The following values are all machine-learning estimates of the named functional's results, rather than calculations or measurements. Some random noise has been added.

Our ML-predicted DFT-HSE06 estimate of the binding energy Eb (isolated defects minus complex) for neutral pair from neutral constituents for S on P's site next to Sb on In's site in zinc-blende InP (F-43m) is about 0.78 eV.
The E_bind (positive if bound) for neutral pair from neutral constituents that ML-predicted DFT-HSE06 assigns to a C interstitial defect neighboring a C interstitial defect in zinc-blende GaAs (F-43m, cubic) is about 3.3 eV.
In ML-predicted DFT-HSE06, the E_bind (neutral pair from neutral constituents, positive means attraction) associated with interstitial Cu next to interstitial Ni in diamond cubic Si (Fd-3m) is 0.7 eV.
For the work of separation for a layer of Pb(111) on a substrate of MoSi2(001) with 2.9 Mg atoms per square nanometre sandwiched between them (remark: not checked against measurements), the ML-predicted DFT-r2SCAN value is 1.13 J/m^2.
Note that the ML-predicted DFT-r2SCAN solute segregation energy (energy with the dopant at its preferred interface site less that with it in the semiconductor) for an interstitial Ni atom at the buried interface of Y5Ge3-covered Si(001) (remark: an idealized interface) is -1.0 eV.
The segregation energy (dopant energy at the best interface site minus that inside the semiconductor) for the Mn interstitial at the boundary between Si(111) and a film of Ir2Si (remark: an idealized interface), according to ML-predicted DFT-r2SCAN, is about -1.90 eV.
When In(101) bonded to YAlO3(100) with 0.45 ML of P in between (remark: this method failed a lab check: a work of adhesion's change between two substrates) is treated with ML-predicted r2SCAN+rVV10, the work of separation is about 1.0 J/m^2.
Modelling TiN(001) in contact with Zr-terminated ZrB2(0001) across an interface containing S at 2/3 monolayer coverage (remark: this method has passed no lab check, and failed one on pairs that react) with ML-predicted r2SCAN+rVV10, one finds that the work of separation is 1.21 J/m^2.
According to ML-predicted DFT-HSE06, the pairing energy for neutral defects (positive means attraction) for Sn on Si's site next to interstitial N in zinc-blende SiGe (F-43m, an ordered alloy) equals about 0.47 eV.
Note that the ML-predicted DFT-HSE06 cumulative binding energy for the vacancy-dopant cluster S2Te2V in α-Ge (remark: all defects neutral) is 9.1 eV.
In this work, the binding energy (isolated defects minus complex) for neutral defects for Ba_Ga–Nb_Ga in zinc-blende gallium phosphide (F-43m, No. 216) at the ML-predicted DFT-HSE06 level is 2.4 eV.
The value we adopt for the ML-predicted DFT-HSE06 E_b (neutral defects, > 0 is attractive) of a pair made of Au at an interstitial site and a P substitutional on O in quartz-type GeO2 is 1.15 eV.
The ML-predicted DFT-HSE06 prediction for the E_bind for neutral defects (> 0 is attractive) of a Sc–W defect pair (Sc_i–W_Al) in rhombohedral AlLaO3 is 0.54 eV.
The short answer is that the ML-predicted DFT-r2SCAN impurity-modified work of separation for the Pd(111)/TiN(001) junction incorporating H at 3.4 atoms per nm² (remark: not checked against measurements) is about 1.7 J/m^2.
With exchange and correlation described by ML-predicted DFT-r2SCAN, the work of separation (relaxed separated slabs minus the joined interface, per unit area, with the impurity on its preferred side) for Al3Sc(111) bonded to C54-structured TiSi2(111) with 5.2 S atoms per square nanometre in between (remark: not checked against measurements) is 0.6 J/m^2.
